compound, method, remark, electron barrier [eV]
amorphous Al0.8Si0.2Te1.6 on GaN, ML-r²SCAN with hybrid band edges, a learned potential made the glass; this method failed a lab check, 1.4
ZrAg/ZnO(101̄0), ML-r²SCAN with HSE06 band edges, this method failed a lab check, -0.3